Properties predicted by machine learning for real and hypothetical materials

Hf5Te [C2/m, No. 12]; ML-r2SCAN; average interband ε₂ between 800 and 2500 nm: 36
PdNi2Cu [R-3m, No. 166]; ML-r2SCAN; average interband ε₂ between 800 and 2500 nm: 41
GaRe6Sr [P4/mmm, No. 123]; ML-r2SCAN; average interband ε₂ between 800 and 2500 nm: 32
La5Y4Hf3As6P6 [P3m1, No. 156]; ML-r2SCAN; average interband ε₂ between 800 and 2500 nm: 6
Ti4WIn3 [I4/mmm, No. 139]; ML-r2SCAN; average interband ε₂ between 800 and 2500 nm: 34
Pd2Cu3As4 [C2/m, No. 12]; ML-r2SCAN; average interband ε₂ between 800 and 2500 nm: 49
Sc2Mg3Pd2 [C2/m, No. 12]; ML-r2SCAN; average interband ε₂ between 800 and 2500 nm: 41
Cr3MgO [Pmmm, No. 47]; ML-r2SCAN; average interband ε₂ between 800 and 2500 nm: 24
Sc2RuTl [P4/mmm, No. 123]; ML-r2SCAN; average interband ε₂ between 800 and 2500 nm: 26
Ca2MnPtGe [P4/nmm, No. 129]; ML-r2SCAN; average interband ε₂ between 800 and 2500 nm: 20
La3ZrAg2Pd12Ru2 [P21/m, No. 11]; ML-r2SCAN; average interband ε₂ between 800 and 2500 nm: 39
ScAlSn2 [P4/mmm, No. 123]; ML-r2SCAN; average interband ε₂ between 800 and 2500 nm: 52
Sc2Ni4SiSn3 [Amm2, No. 38]; ML-r2SCAN; average interband ε₂ between 800 and 2500 nm: 27
LaCoIrGe2 [I-4m2]; ML-r2SCAN; average interband ε₂ between 800 and 2500 nm: 27
Zr3Ni [Pm-3n]; ML-r2SCAN; average interband ε₂ between 800 and 2500 nm: 57
Sc17ZnCo3Ir2Ru12 [Immm, No. 71]; ML-r2SCAN; average interband ε₂ between 800 and 2500 nm: 31
Sc6Ru5Zn [Immm, No. 71]; ML-r2SCAN; average interband ε₂ between 800 and 2500 nm: 36
ZrGe3 [Pm-3m]; ML-r2SCAN; average interband ε₂ between 800 and 2500 nm: 41
CrNi12Sb2Te3N [Cm, No. 8]; ML-r2SCAN; average interband ε₂ between 800 and 2500 nm: 43
BaZn3Ag2Sn [I4/mmm, No. 139]; ML-r2SCAN; average interband ε₂ between 800 and 2500 nm: 37
Y5Co4 [C2/m, No. 12]; ML-r2SCAN; average interband ε₂ between 800 and 2500 nm: 33
Mo2GeZn3 [P21/m, No. 11]; ML-r2SCAN; average interband ε₂ between 800 and 2500 nm: 28
Yb3Pd3S4 [P-4, No. 81]; ML-r2SCAN; average interband ε₂ between 800 and 2500 nm: 12
Sc4PdAl3 [P1, No. 1]; ML-r2SCAN; average interband ε₂ between 800 and 2500 nm: 39
Ni6Zn2Si [P-62m, No. 189]; ML-r2SCAN; average interband ε₂ between 800 and 2500 nm: 40
Sc3CoPdGa3Ge [P-6, No. 174]; ML-r2SCAN; average interband ε₂ between 800 and 2500 nm: 27
Y6In15Ni10Bi4 [C2/m, No. 12]; ML-r2SCAN; average interband ε₂ between 800 and 2500 nm: 40
HfMo2C3 [Immm, No. 71]; ML-r2SCAN; average interband ε₂ between 800 and 2500 nm: 37
LaAu4Ga2 [I4/mmm, No. 139]; ML-r2SCAN; average interband ε₂ between 800 and 2500 nm: 42
NdNiMg4 [Cmcm, No. 63]; ML-r2SCAN; average interband ε₂ between 800 and 2500 nm: 45
Sc2PTe [R-3m, No. 166]; ML-r2SCAN+rVV10; average interband ε₂ between 800 and 2500 nm: 4
SrNiPtP2 [I-4m2, No. 119]; ML-r2SCAN; average interband ε₂ between 800 and 2500 nm: 18